crystal  space group  system  method  remark  result
orthorhombic Sr2GaAlSe5  Cmc2_1, no. 36  Si at the Al position  ML-HSE06 hybrid DFT  further charges may be stable  charge-state transition level (+/0) referenced to the VBM 1.25 eV
tetragonal CsTl2MnCl5  I4/mcm, no. 140  -  ML-r2SCAN+U+rVV10  -  hole effective mass 1.78 m0
Ag (111) on a TiSi-ended Mn5Si3-structured Ti5Si3 (10−11) substrate  -  -  ML-r2SCAN+rVV10  this method failed a lab check  W_sep 2.29 J/m2
monoclinic LaSnSe3  P2_1/c, no. 14  (001) face  ML-r2SCAN+rVV10  -  surface energy γ 0.47 J/m2
Y(0001) on Sr-ended SrZrO3(101) (orthorhombic perovskite structure)  -  -  ML-r2SCAN+rVV10 with HSE06 band edges  -  n-type SBH 0.65 eV
YScO3/AgTaO3 on BiSc0.75In0.25O3(001)  -  -  an ML model of a dielectric-dependent hybrid + spin-orbit coupling  this method failed a lab check  electron barrier from YScO3 into AgTaO3 -2.58 eV
LiCoPtS4  Imma  Pt and Li on each other's sites, charge: 0  ML-r2SCAN+rVV10  -  energy required to interchange two atoms on nearby lattice sites 1.99 eV
LaCuHf2N4  Cmcm  Nb on Hf's site  ML-HSE06 hybrid DFT  further charges may be stable  charge-state transition level (0/-) referenced to the VBM 1.00 eV